Calculated results with some random noise added

[approximate HSE06] monoclinic HfO2, pair made of Ba replacing Hf and F replacing O: Eb ((Ba_Hf–F_O)[3−] formed from Ba_Hf[2−] + F_O[−], positive = bound) = 1.23 eV
[approximate HSE06] HfO4Zr [Pc], pair made of Mg replacing Hf and Y replacing Hf, ordered arrangement of the alloy atoms (remark: Mg_Hf–Y_Hf(-3) can rearrange into a lower defect; Mg_Hf–Y_Hf can rearrange into a lower defect): Eb ((Mg_Hf–Y_Hf)[3−] formed from Mg_Hf[2−] + Y_Hf[−], positive = bound) = -0.46 eV